Wherever a method is named below, the value is a machine-learned estimate of what it would give, not a calculation or measurement. Some random noise has been added.

The ML-predicted r2SCAN prediction for the segregation energy of nitrogen at an interstitial site at the boundary between Si(001) and a film of a-ScTaO4 (remark: an idealized interface; a learned potential made the glass) is about -0.8 eV.
According to ML-predicted r2SCAN, the relaxed adhesion energy (work per area to split the interface, minimized over which surface keeps the impurity) for TiN(001) on B-ended MgB2(0001) with 6.1 boron atoms per square nanometre where the two meet (remark: not checked against measurements) equals about 1.8 J/m2.
Going by ML-predicted HSE06, the binding energy of the complex (positive = bound) for neutral defects for Hf on N's site next to interstitial Zr in Si2N2O (Cmc21) should be about 4.31 eV.
Applied to Pt(001)/SrF2(111) with boron impurities at 1.2e15 cm⁻² between film and substrate (remark: not checked against measurements), ML-predicted r2SCAN gives the interfacial work of separation as 0.19 J/m2.
Result for the interface between W(110) and WSi2(101) containing 8.6e14 atoms/cm² of chlorine (remark: this method has passed no lab check, and failed one on pairs that react), ML-predicted r2SCAN+rVV10 level, work of adhesion (energy per area to part the interface into relaxed surfaces, leaving the impurity where the energy is lower): 0.59 J/m2.
We report the ML-predicted HSE06 pairing energy (> 0 is attractive) for neutral pair from neutral constituents for Zr-site Ca adjacent to the vanadium interstitial in zircon-type ZrSiO4 as about 7.0 eV.
When substitutional tin at the boundary between Si(001) and a film of a-La0.8Si0.2O1.6 (remark: an idealized interface; a learned potential made the glass) is treated with ML-predicted r2SCAN, the bulk-to-interface segregation energy is 0.12 eV.
We consider the Ti(0001)-on-SnO2(110) interface carrying a sheet density of 2.3e14 oxygen atoms per cm² (remark: not checked against measurements), for which the ML-predicted r2SCAN relaxed work of separation (impurity left on the energetically preferred surface) is 6.0 J/m2.
Estimated solute segregation energy (energy with the dopant at its preferred interface site less that with it in the semiconductor) for the Cu3Se2/Si(001) heterointerface hosting interstitial carbon (remark: an idealized interface) (ML-predicted r2SCAN): about -1.1 eV.
Estimated binding energy of the complex (positive = bound) for neutral defects for a vacancy of Ge next to interstitial Cl in diamond-cubic Ge (Fd-3m) (ML-predicted HSE06): about 2.16 eV.
The ML-predicted HSE06 prediction for the trapping energy (energy released when the neutral cluster binds one more neutral interstitial) of a single BV defect in α-germanium after capturing platinum at an interstitial site is about 4.4 eV.
For Sn on Si's site next to Sn on Si's site in zinc-blende SiGe (F-43m, an ordered alloy), ML-predicted HSE06 gives the E_bind (isolated defects minus complex) for neutral defects as -0.1 eV.
We report the ML-predicted r2SCAN work of separation (relaxed separated slabs minus the joined interface, per unit area, with the impurity on its preferred side) for the AgMg(110)/W2B(101) interface with oxygen at 4.1 atoms per nm² (remark: not checked against measurements) as 1.94 J/m2.
In this work, the E_bind for neutral pair from neutral constituents (positive if bound) for a complex of Co in an interstitial position and a F-for-Te substitution (Co(i)–F(Te)) in ZnTe at the ML-predicted HSE06 level is 0.4 eV.
For Rh(001) deposited over 9.2e14 atoms/cm² of fluorine on ZnAl2O4(001) (remark: not checked against measurements), we find the ML-predicted r2SCAN film-substrate work of separation (including relaxation, with the impurity remaining on the surface where it is more stable) to be 0.2 J/m2.
Q: What is the ML-predicted HSE06 binding energy (positive if they attract) (between neutral defects) for a calcium-for-zirconium substitution adjacent to a silver interstitial defect in monoclinic zirconium oxide? A: 4.8 eV.
